| crystal | space group | system | method | remark | result |
|---|---|---|---|---|---|
| amorphous Hf–Al–La–O (18.8 at.% Hf, 10.1 at.% Al, 7.2 at.% La and 63.8 at.% O) | - | - | ML-r²SCAN+rVV10 | a learned potential made the glass | mass density 7.32 g/cc |
| Ti3SiO8 (001) | Immm, #71 | - | ML-RPBE | - | OH adsorption energy (RPBE) 1.86 eV |
| Cu6Sn5 (001)/B6P (01-12) Schottky contact | - | - | ML-r²SCAN+rVV10 with HSE06 band edges | this method failed a lab check | Schottky barrier Φ_n 1.48 eV |
| NbSe4Br (2L) | - | - | ML-r²SCAN+rVV10 | this method failed a lab check | ideal work of separation 0.272 J/m^2 |
| VSe2 | P-3m1 | Se migration by the vacancy mechanism, path: the easiest | ML-r²SCAN+rVV10 on a learned potential's paths | - | migration energy barrier 1.08 eV |
| amorphous Ta–Zn–O (27.2 at.% Ta, 2.4 at.% Zn and 70.4 at.% O) | - | - | ML-r²SCAN+rVV10 | a learned potential made the glass | elastic modulus 93 GPa |
| Ca5Cu4S7 (001) | Pnma, #62 | from the bulk band edges | ML-r²SCAN+rVV10 | - | IP 4.36 eV |
| Co2Si (001)/Cu2CdSnTe4 (001) Schottky contact | - | - | ML-r²SCAN+rVV10 with HSE06 band edges | this method failed a lab check | Schottky barrier Φ_n 0.26 eV |
| IrSn2/InGaP2 (110) Schottky junction | - | - | ML-r²SCAN | - | interface energy 0.85 J/m^2 |
| P63/mmc Zr(0001) on Pna21 MgGeN2(010) | - | - | ML-r²SCAN+rVV10 | this method failed a lab check | work of separation W_sep 3.42 J/m^2 |
| LaSBr | P2_1/c, #14 | La-on-Br antisite | ML-r²SCAN+rVV10 with HSE06 band edges | further charges may be stable | transition level ε(0/-) measured from the VBM 2.91 eV |
| SrCuScS3 | Cmcm, #63 | diffusion of interstitial Cu, ion charge: 1, path: the easiest | ML-HSE06 on a learned potential's paths | - | migration energy barrier 0.43 eV |
| CuMgGe3N5 | P222_1, #17 | Mg-on-Cu antisite | ML-r²SCAN with HSE06 band edges | further charges may be stable | transition level ε(+/0) measured from the VBM 2.10 eV |
| C10H8CoN2S2 | C2/c, #15 | - | ML-r²SCAN+rVV10 | - | rigidity modulus 6.7 GPa |
| amorphous Ti–Si–Zn–O (22.7 at.% Ti, 7.3 at.% Si, 4.9 at.% Zn and 65 at.% O) | - | - | ML-r²SCAN+rVV10 | a learned potential made the glass | elastic modulus 102 GPa |
| Pd3P/AlGaAs2 (110) Schottky junction | - | - | ML-r²SCAN with HSE06 band edges | this method failed a lab check | Schottky barrier Φ_n 0.96 eV |
| Rh (100)/LaCuOS (001) Schottky contact | - | - | ML-r²SCAN+rVV10 with HSE06 band edges | this method failed a lab check | Schottky barrier Φ_n 1.87 eV |
| ZnIn2O4 | Fd-3m, #227 | H interstitial defect | ML-HSE06 | further charges may be stable | transition level ε(+/0) measured from the VBM 2.94 eV |
| BiCuPdTe3 | P2_12_12_1, #19 | - | ML-r²SCAN+rVV10 | - | effective mass (holes) 0.70 mₑ |
| amorphous Ti1O1.71N0.19 on GaN | - | - | ML-r²SCAN with hybrid band edges | a learned potential made the glass; this method failed a lab check | conduction band discontinuity (barrier for electrons) 0.39 eV |
| AlCr4S4 | I4/m, #87 | - | ML-r²SCAN | - | rigidity modulus 35.7 GPa |
| TiTaRe2 | Fm-3m, #225 | - | ML-r²SCAN | - | formation enthalpy -0.52 eV atom⁻¹ |
| BaCrWO6 | C2, #5 | - | ML-HSE06 | - | high-frequency dielectric constant 4.17 |
| amorphous Zr–Ti–Nb–O (19.1 at.% Zr, 7.8 at.% Ti, 5.5 at.% Nb and 67.6 at.% O) | - | - | ML-r²SCAN with HSE06's shift | a learned potential made the glass; this method failed a lab check | predicted optical gap E_opt from Tauc extrapolation 4.29 eV |